# ML estimates for materials that may not exist

We ran ML-r2SCAN on (NO2)8BiSb7F48 (space group Immm) and found that its low-frequency dielectric constant is 4.72.
We ran ML-r2SCAN on Li8TaNb7O24 (space group R3) and found that its low-frequency dielectric constant is 33.6.
When Zn3Co2O6 (space group #160) is calculated with ML-r2SCAN, the low-frequency dielectric constant is 13.3.
We ran ML-r2SCAN on LiBaAgSiO4 (space group #82) and found that its low-frequency dielectric constant is 11.7.
We ran ML-r2SCAN on Ba2SnO2S2 (space group #12) and found that its low-frequency dielectric constant is 14.9.
When Sr3Ca2La10O20 (space group #36) is calculated with ML-r2SCAN, the low-frequency dielectric constant is 23.0.
We ran ML-r2SCAN on Sr2BiNbO6 (space group P4mm) and found that its low-frequency dielectric constant is 35.4.
We ran ML-r2SCAN on Ba3SrSn4O12 (space group #47) and found that its low-frequency dielectric constant is 21.8.
When Mg17Mn9Pt3O32 (space group C2/m) is calculated with ML-r2SCAN+U and HSE06, the low-frequency dielectric constant is 11.8.
We ran ML-r2SCAN on Zr2Pd2GaBi (space group #122) and found that its low-frequency dielectric constant is 25.0.
When ZnHgSe2 (space group Cm) is calculated with ML-r2SCAN, the low-frequency dielectric constant is 16.4.
We ran ML-r2SCAN+U and HSE06 on BaNi2(AsO4)2 (space group R-3) and found that its low-frequency dielectric constant is 10.1.